ML-r²SCAN gives MgBa₂O₃ (space group Fddd) an electron effective mass of 0.8 m_e.

ML-vdW-DF3-opt2 gives Li6GaSbS2 (space group I4/mmm) a formation energy of -0.9 eV/atom.

ML-r²SCAN+rVV10 gives Pb(111) in contact with Pd₂Si(0001) (Fe2P structure) (remark: this method failed a lab check) a work of separation of 1.7 J/m².

ML-r²SCAN predicts that a largely disordered TaZr/HfO₂ stack, with 2 O/nm² at the interface (remark: a learned potential made the glass; this method failed a lab check) has an effective work function of 3.6 eV.

ML-r²SCAN predicts that Tl₄Si₂Se₃S₃ (space group P1̄) has a shear modulus of 6 GPa.

ML-r²SCAN predicts that RhCo₅La₁₂ (space group C2/m) has a mean linear thermal expansion at 300 K of 10 ppm/K.

ML-RPBE gives PdRh₂Gd₂(100) (space group Immm) an adsorption energy of H by RPBE of -0.5 eV.

ML-r²SCAN predicts that Au₂CSe (space group Amm2) has a shear modulus of 18 GPa.

an ML model of a dielectric-dependent hybrid + spin-orbit coupling predicts that BiGaO3/K0.5Na0.5NbO3 on NdGaO3(001) (remark: this method failed a lab check) has an electron barrier from the first layer into the second of -1.0 eV.

ML-r²SCAN gives amorphous Fe₄₂B₃₀Ta₂₈ (remark: a learned potential made the glass) a formation energy of -0.1 eV/atom.

an ML model of a dielectric-dependent hybrid + spin-orbit coupling predicts that the interface of SrHf₀.₂₅Zr₀.₇₅O₃ with Y₀.₅La₀.₅ScO₃ on SrTiO₃(001) (remark: this method failed a lab check) has an electron barrier from the first layer into the second of 0.9 eV.

ML-HSE06 predicts that H₆C₃BrCl₂ (space group C2/m) has an estimated band gap of 4.6 eV.

ML-r²SCAN gives AlCoCdSiAs₄(110) (space group I4̄) a surface energy of 0.8 J/m2.

ML-r²SCAN+U gives TaCrO₄ (space group I4₁md) (remark: without LO-TO splitting) a highest zone-center phonon of 864 cm-1.

ML-HSE06 predicts that zincblende AlN(100) (from the bulk band edges) has an ionization potential of 6.4 eV.

ML-r²SCAN gives AlCa₂Si₃ (space group Amm2) an estimated band gap of 0.0 eV.